crystal, space group, method, predicted E_gap [eV]
SnCl4·8H2O, "C2/c, monoclinic", ML-HSE06, 5.04